ML estimates for real and hypothetical materials:

Os2Ga3 (space group I4/mmm) by ML-r2SCAN → electron-phonon resistivity at 300 K 21.7 uOhm cm
Sc4C3 (space group I-43d, #220) by ML-HSE06 → high-frequency dielectric constant ε_∞ 14.0
AgMg3GaS5 (space group P1, #1), antisite magnesium on the gallium sublattice (MgGa), optimal growth conditions for forming the defect by ML-r2SCAN with HSE06 band edges (remark: further charges may be stable) → defect formation energy E^f for a mid-gap Fermi level 0.23 eV
K2Ca7Ga12O24Pt (space group R3m) by ML-r2SCAN → estimated electronic band gap 2.06 eV
Nd6Mg3P5H9O29 (space group Pm, #6) by ML-HSE06 (remark: 4f levels left out) → estimated electronic band gap 6.70 eV
Al0.5Ga0.5Sb/ZnSe0.3125Te0.6875 on GaP(001) by ML-HSE06+SOC (remark: this method failed a lab check) → valence band offset (Al0.5Ga0.5Sb relative to ZnSe0.3125Te0.6875) 0.94 eV
interface between Fe3Si and AlGaN2 (10-10) by ML-r2SCAN → energy per unit interface area 2.78 J/m2
P21/m ZrSe3(001) on Pnma CaSnO3(100), fit 2 by ML-r2SCAN+rVV10 with HSE06 band edges → valence band offset (ZrSe3 relative to CaSnO3) 1.91 eV
ζ-Fe2N-type Mo2C (101) covered by Ir (111) by ML-r2SCAN+rVV10 (remark: this method failed a lab check) → work of separation W_sep 4.45 J/m2
C10H9CdNO8 (space group Pc, #7), neutral oxygen monovacancy (VO), at the O-rich extreme by ML-r2SCAN → formation energy E_f 2.88 eV
Sr5NiAg4 (space group P4/mmm, #123) by ML-r2SCAN → G 15.8 GPa
SrCa2Ge2O7 (space group Pnma, #62) by ML-r2SCAN → hole effective mass 3.8 m_e
(21-34)-oriented CsMgTe3 surface (space group R-3, #148) by ML-r2SCAN → γ_surf 0.16 J/m2
(3 3 -1)-oriented K6Si2B4S8O5 surface (space group Cc, #9) by ML-r2SCAN+rVV10 → ionization potential 4.46 eV
La2MgPd2 (space group P4/mbm, #127) by ML-r2SCAN → electron-phonon resistivity at 300 K 57 uOhm cm
Ru (space group P63/mmc), dilute Rh solute by ML-r2SCAN → E_sol relative to the pure solute element 0.04 eV
interface between Sn3Tc and a-HfO2, with 4.5 interfacial O atoms per nm² by ML-r2SCAN (remark: a learned potential made the glass) → W_sep (unrelaxed) 1.98 J/m2
La4Y3MgTe8 (space group R-3m, #166) by ML-r2SCAN+rVV10 → G 26.7 GPa
Ca3Si4O10(O2) (space group Cc, #9) by ML-r2SCAN+rVV10 → G 36.4 GPa
CoO(OH) (space group R3m, #160) by ML-PBEsol+U (remark: without LO-TO splitting) → highest optical phonon frequency at Γ 2231 cm-1
(0 0 1)-oriented BaW2HfO9 surface (space group P2_1, #4), from the bulk band edges by ML-r2SCAN → ionization potential 7.61 eV
SrCa2SnTe4 (space group I4/mmm, #139), hydrogen interstitial (H_i) by an ML model of the study of a defect (r2SCAN, against HSE06's band edges) (remark: further charges may be stable) → defect formation enthalpy at mid-gap E_F under the growth conditions most favourable to the defect 1.82 eV
CrAsO3 (space group Cmme, #67), 300 K by ML-r2SCAN+U → lattice contribution to thermal conductivity in the isotopically pure limit 15.4 W m⁻¹ K⁻¹
Ba2Mn2Gd2O (space group P63/mmc) by ML-r2SCAN+rVV10 (remark: without LO-TO splitting) → highest optical phonon frequency at Γ 367 cm-1
amorphous Fe64Ge31Si5 oxide by ML-r2SCAN+rVV10 (remark: a learned potential made the glass) → density ρ 4.58 g/cm3
Ti3Ta2V4WO20 (space group Cm, #8) by ML-r2SCAN+U → estimated electronic band gap 0.96 eV
Zr7N8 (space group Fmm2, #42) by ML-LDA → B_0 248 GPa
orthorhombic Ag2SO4 (011)/cubic CoAl2O4 (110) heterojunction by ML-r2SCAN+rVV10 with HSE06 band edges → valence band offset (Ag2SO4 relative to CoAl2O4) -0.85 eV
(1 0 0)-oriented PdAuIn2 surface (space group Fm-3m, #225) by ML-r2SCAN → γ_surf 0.73 J/m2
ThMoSi2 (space group P-62m, #189) by ML-r2SCAN → formation energy from the elements -0.54 eV/atom
ThPtAs (space group F222, #22) by ML-rev-vdW-DF2 → formation energy from the elements -1.19 eV/atom
TlNa2VSe4 (space group I-42m, #121) by ML-r2SCAN+rVV10 → m_e* 1.65 m_e